Estimates for ideal, clean interfaces

At the ML-r2SCAN+rVV10 level, a Fd-3m LiZn (100)/Pm-3m LaAlO3 (110) junction (remark: this method failed a lab check: work of separation) shows a work of separation of 1.1 J/m².

At the ML-r2SCAN+rVV10 level, rutile-type TiO2 (100) with an Y (0001) overlayer (remark: this method failed a lab check: a work of adhesion's change between two substrates) shows a work of separation of 2.6 J/m².

According to ML-r2SCAN+rVV10, Fd-3m SrPd2(100) on Fm-3m Rh(100) has a work of separation of 3.5 J/m².

According to ML-r2SCAN+rVV10, Pm-3n Mo3Ge(110) on R-3c Ga2O3(01-12) (remark: this method failed a lab check: work of separation) has a work of separation of 2.6 J/m².

At the ML-r2SCAN+rVV10 level, Pm-3m LuMg(111) on P63/mmc Tm(0001) shows a work of separation of 2.2 J/m².

According to ML-r2SCAN+rVV10, a P42/mnm IrO2 (110)/P42/mnm ZnF2 (101) junction (remark: this method failed a lab check: work of separation) has a work of separation of 1.7 J/m².

According to ML-r2SCAN+rVV10, a Fm-3m Pb (110)/I4/mmm NbGa3 (001) junction has a work of separation of 1.6 J/m².

According to ML-r2SCAN+rVV10, Ta2Si (101) with an AgMg (110) overlayer (remark: this method has passed no lab check, and failed one on pairs that react) has a work of separation of 2.4 J/m².